crystal  space group  method  remark  result
Zn2MnFe3O8  C2/m  ML-r2SCAN+U  -  shear modulus 69 GPa
Fm-3m TiN(100) contact on P2_13 RuSi(110)  -  ML-r2SCAN+rVV10 with HSE06 band edges  this method failed a lab check  electron barrier 0.50 eV